ML estimates for real and hypothetical materials (not calculations).

## a-SiO2/a-HfO2 heterostructure with a ternary oxide interlayer of 50 cation% Bi and 50 cation% Nb
ML-DFT (r2SCAN) results
remark: a learned potential made the glass; this method failed a lab check; the HfO2 is largely crystalline
gate threshold voltage shift: -0.432 V

## a-SiO2/a-HfO2 heterostructure with a ternary oxide interlayer of 75 cation% P and 25 cation% Al
ML-DFT (r2SCAN) results
remark: a learned potential made the glass; this method failed a lab check; the HfO2 is largely crystalline
gate threshold voltage shift: -0.281 V

## a-SiO2/a-HfO2 heterostructure with a ternary oxide interlayer of 50 cation% Ta and 50 cation% Mg
ML-DFT (r2SCAN) results
remark: a learned potential made the glass; this method failed a lab check; the HfO2 is largely crystalline
gate threshold voltage shift: -0.176 V

## a-SiO2/a-HfO2 heterostructure with a ternary oxide interlayer of 75 cation% Mo and 25 cation% Ga
ML-DFT (r2SCAN) results
remark: a learned potential made the glass; this method failed a lab check; the HfO2 is largely crystalline
gate threshold voltage shift: -0.110 V